Output of a DFT surrogate for known or invented materials (not calculations)

ML-r2SCAN+rVV10 run on orthorhombic Hg₂Sb₅Pb₅ (space group Cmcm, orthorhombic) finished: shear modulus G = 14 GPa
ML-DFT-r2SCAN run on Rh6PtGa (space group C2/m) finished: Drude plasma energy ħΩ_p = 3.7 eV
ML-DFT-r2SCAN run on non-crystalline Al–Si–Sr–Mg–O (17.5 at.% Al, 13.6 at.% Si, 4.3 at.% Sr, 3.5 at.% Mg and 61.2 at.% O) (remark: a learned potential made the glass) finished: static dielectric constant ε0 = 7.2
ML-DFT-r2SCAN run on orthorhombic SrCrCuPtS₅ (space group Cmcm, orthorhombic) finished: enthalpy of formation = -1.0 eV/atom
ML-DFT-r2SCAN run on monoclinic Ca₄Sb₂O₉ (101̄) (space group P2₁/c, monoclinic) finished: specific surface energy = 1.3 J m-2
ML-DFT-r2SCAN run on non-crystalline Mg–Ta–Al–Si–O (23.4 at.% Mg, 7.4 at.% Ta, 7 at.% Al, 3.3 at.% Si and 58.9 at.% O) (remark: a learned potential made the glass) finished: formation energy = -3.0 eV/atom
ML-DFT-r2SCAN run on cubic Ni₂InN (111) (space group Fm3̄m, cubic) finished: OH adsorption energy (r2SCAN) = -0.3 eV
ML-HSE06 + spin-orbit coupling run on In₀.₅Al₀.₅As₀.₈₁₂₅P₀.₁₈₇₅–InGaAs (87.5% In) heterointerface, coherently strained to (001)-oriented InP (remark: this method failed a lab check) finished: conduction band lineup (In₀.₈₇₅Ga₀.₁₂₅As measured from In₀.₅Al₀.₅As₀.₈₁₂₅P₀.₁₈₇₅) = -0.8 eV
ML-r2SCAN+rVV10 run on non-crystalline GeAsSeS (atomic ratio Ge:As:Se:S = 17:7:68:8) (remark: a learned potential made the glass) finished: ρ = 4.0 g cm⁻³
ML-r2SCAN with HSE06 band edges run on Nb₂Se₃–SiGe (100) interface (remark: this method failed a lab check) finished: Schottky barrier Φn = 0.7 eV
ML-r2SCAN+rVV10 with HSE06 band edges run on Pt₃Sn (111) coating on B₂O₃ (011̄1) (trigonal boria type) finished: Schottky barrier Φn = 3.8 eV
ML-r2SCAN+rVV10 run on cubic Sr₃SiS (space group Pm3̄m, cubic) finished: enthalpy of formation = -1.2 eV/atom
ML-r2SCAN+U and HSE06 run on TiFe3O8 (space group Cc) finished: total (electronic + ionic) dielectric constant = 26
ML-HSE06 + spin-orbit coupling run on GaAs0.0625Sb0.9375/GaSb on InP(001) (remark: this method failed a lab check) finished: valence band lineup (GaAs₀.₀₆₂₅Sb₀.₉₃₇₅ measured from GaSb) = 0.0 eV
ML-DFT-r2SCAN run on CsTiF4 (space group P4/nmm), (100) surface finished: ionization energy = 3.0 eV
ML-DFT-r2SCAN run on Ba3Mg3In3Sn4Sb2 (space group I-4m2) finished: estimated band gap = 0.0 eV
ML-DFT-HSE06 run on tetragonal RbTcF₈ (space group P4/nmm, tetragonal) finished: high-frequency dielectric constant = 2.5
ML-DFT-r2SCAN run on non-crystalline Al–Si–O–N (28.3 at.% Al, 10.5 at.% Si, 56.9 at.% O and 4.3 at.% N) (remark: a learned potential made the glass) finished: static dielectric constant ε0 = 8
ML-DFT-HSE06 run on Sr4Si3O10 (space group I4/mmm), Sr on Si's site (remark: further charges may be stable) finished: (1-/0) level relative to the valence band maximum = 0.7 eV
ML-r2SCAN+rVV10 with HSE06 band edges run on Cd2Se3S (space group P21), Cl on S's site (remark: further charges may be stable) finished: (0/1+) level relative to the valence band maximum = 0.6 eV
ML-DFT-r2SCAN run on Ca3La5Rh10 (space group P4/mnc), (103) surface finished: specific surface energy = 1.2 J m-2
ML-DFT-r2SCAN run on InSbS3 (space group R3m) finished: total (electronic + ionic) dielectric constant = 60
ML-DFT-HSE06 run on rhombohedral Cs₄PbBr₆ (space group R3̄c, rhombohedral) finished: estimated band gap = 4.7 eV
ML-DFT-r2SCAN run on Ba dissolved in Mo at 900 K finished: free energy of solute segregation to grain boundaries = -2.5 eV